Estimated by a model fitted to DFT

{"formula": "3C-SiC", "sg": "#216", "case": "Be-H pair (Be_C–H_i)", "xc": "estimated HSE", "binding energy ((Be_C-H_i)^• formed from Be_C^× + H_i^•, positive if bound) [eV]": 1.63}
{"formula": "m-HfO2", "case": "P-O pair (P_Hf–O_i)", "xc": "estimated HSE", "remark": "shallow levels aren't counted", "(-3/-5) transition level above the valence band [eV]": 5.57}
{"formula": "m-ZrO2", "case": "Mg-Nb pair (MgZr–NbZr)", "xc": "surrogate HSE", "remark": "shallow levels aren't counted", "(+1/-1) transition level above the valence band [eV]": 1.17}
{"formula": "GaN", "case": "Y-Be pair (Y_Ga–Be_i)", "xc": "surrogate HSE", "binding energy ((Y_Ga-Be_i)^•• formed from Y_Ga^× + Be_i^••, positive if bound) [eV]": 0.37}
{"formula": "alpha-Al2O3", "sg": "R-3c", "case": "Be on Al's site next to interstitial F", "xc": "ML-estimated HSE", "binding energy (neutral defects, positive if bound) [eV]": 1.38}
{"formula": "Si", "case": "Ti-Cu pair (Ti_Si–Cu_i)", "xc": "ML-estimated HSE", "binding energy ((Ti_Si-Cu_i)^× formed from Ti_Si^× + Cu_i^×, positive if bound) [eV]": 0.29}
{"formula": "rutile GeO2", "case": "Mn hopping between interstitial positions, 1+ charge state", "xc": "surrogate r²SCAN", "migration barrier [eV]": 0.65}
{"formula": "β-Ga2O3", "sg": "C2/m", "case": "Hf on Ga's site next to P on O's site", "xc": "ML-estimated HSE", "remark": "shallow levels aren't counted", "(+2/0) transition level above the valence band [eV]": 2.23}